## ReO₃/AlP(001) Schottky contact
ML-DFT-r2SCAN results
interfacial energy σ: -3.13 J/m²

## CaSi/AlP(001) Schottky contact
ML-DFT-r2SCAN results
interfacial energy σ: -0.05 J/m²